| crystal | theory | remark | W_sep [J/m²] |
|---|---|---|---|
| double-layer YSCl | ML-r2SCAN+rVV10 | this method failed a lab check | 0.199 |
| double-layer Sb2NbS2 | ML-r2SCAN+rVV10 | this method failed a lab check | 0.386 |
| double-layer GaOBr | ML-r2SCAN+rVV10 | this method failed a lab check | 0.215 |
| double-layer MnCl2 | ML-r2SCAN+rVV10 | this method failed a lab check | 0.188 |
| double-layer CaAsS3 | ML-r2SCAN+rVV10 | this method failed a lab check | 0.226 |
| double-layer MgIn2Se4 | ML-r2SCAN+rVV10 | this method failed a lab check | 0.256 |
| double-layer ScAgP2Se6 | ML-r2SCAN+rVV10 | this method failed a lab check | 0.253 |
| bilayer BiTe2 | ML-r2SCAN+rVV10 | this method failed a lab check | 0.355 |
| bilayer TlS | ML-r2SCAN+rVV10 | this method failed a lab check | 0.359 |
| double-layer GaGeS3 | ML-r2SCAN+rVV10 | this method failed a lab check | 0.254 |
| double-layer TaSe3 | ML-r2SCAN+rVV10 | this method failed a lab check | 0.381 |
| double-layer OAs2 | ML-r2SCAN+rVV10 | this method failed a lab check | 0.303 |
| double-layer Cr3S4 | ML-r2SCAN+rVV10 | this method failed a lab check | 0.366 |
| double-layer LuCoTe4 | ML-r2SCAN+rVV10 | this method failed a lab check | 0.423 |
| double-layer CrAgGa2Se6 | ML-r2SCAN+rVV10 | this method failed a lab check | 0.332 |
| two-layer CrSe3 (bulk space group 12) | ML-r2SCAN+rVV10 | this method failed a lab check | 0.367 |
| bilayer LuSe3 | ML-r2SCAN+rVV10 | this method failed a lab check | 0.385 |
| double-layer BiTe | ML-r2SCAN+rVV10 | this method failed a lab check | 0.330 |
| double-layer AgCSO3H3 | ML-r2SCAN+rVV10 | this method failed a lab check | 0.326 |
| double-layer MnSe2 | ML-r2SCAN+rVV10 | this method failed a lab check | 0.316 |
| double-layer Ta3IrS8 | ML-r2SCAN+rVV10 | this method failed a lab check | 0.343 |
| double-layer Nb2AgSe4 | ML-r2SCAN+rVV10 | this method failed a lab check | 0.413 |
| bilayer NbAgP2S6 | ML-r2SCAN+rVV10 | this method failed a lab check | 0.254 |
| double-layer VTe2I2 | ML-r2SCAN+rVV10 | this method failed a lab check | 0.236 |